Rough figures, taken from calculations and perturbed at random.

Here the valence band offset (In₀.₆₂₅Al₀.₃₇₅P relative to In₀.₁₈₇₅Al₀.₁₂₅Ga₀.₆₈₇₅As) for an In₀.₆₂₅Al₀.₃₇₅P/In₀.₁₈₇₅Al₀.₁₂₅Ga₀.₆₈₇₅As heterostructure, pseudomorphic on AlAs(001) is given by approximate HSE06 + spin-orbit coupling as -0.7 eV.
This section concerns Zn0.5625Cd0.4375S0.75Te0.25/MgS on GaAs(001), whose valence band offset (Zn₀.₅₆₂₅Cd₀.₄₃₇₅S₀.₇₅Te₀.₂₅ relative to MgS) in approximate HSE06 + spin-orbit coupling is about 1.76 eV.
Based on approximate dielectric-dependent hybrid + spin-orbit coupling, the valence band offset (KNbO₃ relative to Ba₀.₅Sr₀.₅Hf₀.₇₅Ti₀.₂₅O₃) for a KNbO₃/Ba₀.₅Sr₀.₅Hf₀.₇₅Ti₀.₂₅O₃ heterostructure, pseudomorphic on Ba₀.₅Sr₀.₅Hf₀.₇₅Ti₀.₂₅O₃(001) is estimated at about 0.54 eV.
When an In₀.₁₂₅Ga₀.₈₇₅As₀.₈₁₂₅P₀.₁₈₇₅/In₀.₃₇₅Al₀.₆₂₅P heterostructure, pseudomorphic on GaAs(001) is treated with approximate HSE06 + spin-orbit coupling, the valence band offset (In₀.₁₂₅Ga₀.₈₇₅As₀.₈₁₂₅P₀.₁₈₇₅ relative to In₀.₃₇₅Al₀.₆₂₅P) is about 0.74 eV.
